Machine-learning estimates for possibly hypothetical materials (not calculations)

[ML-HSE06 hybrid DFT] CoOH (Pnna): predicted band gap with SOC = 3.48 eV
[ML-r²SCAN+rVV10] CaSn2P2 (R-3m): predicted band gap with SOC = 0.05 eV